Surrogate-model predictions (not simulated directly):

Q: What does ML-HSE06+SOC give for the InₓAl₁₋ₓN (x = 0.3125)–AlN heterointerface, strained to GaN (0001) (remark: this method failed a lab check)?
A: The valence band discontinuity ΔEv (positive if higher in In₀.₃₁₂₅Al₀.₆₈₇₅N) is 0.51 eV.

Task: estimate the ML-HSE06+SOC result for the Si₀.₆₂₅Ge₀.₃₁₂₅Sn₀.₀₆₂₅–InₓGa₁₋ₓP (x = 0.4375) heterointerface, strained to In₀.₃₇₅Al₀.₆₂₅As (001) (remark: this method failed a lab check).
Answer: valence band discontinuity ΔEv (positive if higher in Si₀.₆₂₅Ge₀.₃₁₂₅Sn₀.₀₆₂₅) 0.51 eV

Q: What does ML-HSE06+SOC give for the InAs–AlₓGa₁₋ₓAs (x = 0.25) heterointerface, strained to InAs₀.₆₈₇₅Sb₀.₃₁₂₅ (001) (remark: this method failed a lab check)?
A: The valence band discontinuity ΔEv (positive if higher in InAs) is -0.23 eV.

Task: estimate the ML-HSE06+SOC result for the GaAs₁₋ₓSbₓ (x = 0.4375)–CdₓMg₁₋ₓS (x = 0.3125) heterointerface, strained to InP (110) (remark: this method failed a lab check).
Answer: valence band discontinuity ΔEv (positive if higher in GaAs₀.₅₆₂₅Sb₀.₄₃₇₅) 2.32 eV